Predictions of a model fitted to DFT for known or invented materials (not calculations):

Calculations on Sr0.53Si0.29P0.18O1.56 glass with ML-r2SCAN (remark: a learned potential made the glass) yield a zero-frequency dielectric constant of 9.2. Calculations on amorphous La63Zr22Hf15 oxynitride with 25% N with ML-r2SCAN (remark: a learned potential made the glass) yield a zero-frequency dielectric constant of 26.1. Calculations on Zn0.73Zr0.19W0.08O1.35 glass with ML-r2SCAN (remark: a learned potential made the glass) yield a zero-frequency dielectric constant of 16.7. Calculations on amorphous Si52Zn23Al15Co10 oxide with ML-r2SCAN (remark: a learned potential made the glass) yield a zero-frequency dielectric constant of 6.40. Calculations on Te0.55Al0.45O1.78 glass with ML-r2SCAN (remark: a learned potential made the glass) yield a zero-frequency dielectric constant of 12.9. With ML-r2SCAN, we obtain for Si0.81Al0.16Zn0.03Ox glass (remark: a learned potential made the glass) a zero-frequency dielectric constant of 4.31. With ML-r2SCAN, we obtain for Se0.42Sb0.4Ge0.1Te0.08 glass (remark: a learned potential made the glass) a zero-frequency dielectric constant of 28.4. Calculations on amorphous Mo90Al10 oxynitride with 23% N with ML-r2SCAN (remark: a learned potential made the glass) yield a zero-frequency dielectric constant of 16.9.